# Neural-network predictions (not first-principles results)

ZrMo2AuP4 (P-3m1) | ML-r²SCAN | cohesive energy: 5.0 eV/atom
Er2Hf (I4/mcm) | ML-r²SCAN | cohesive energy: 4.8 eV/atom
C22F36CuN6O12 (P-1) | ML-r2SCAN+rVV10 | cohesive energy: 4.8 eV/atom
Ca(SH)2 (Pnnm) | ML-r2SCAN+rVV10 | cohesive energy: 3.7 eV/atom